Surrogate-model predictions

## 4H-SiC [P63mc], Al on C's site next to interstitial Fe
ML-predicted HSE06 results
complex binding energy (positive means attraction) for Fermi level at the valence band maximum: 0.33 eV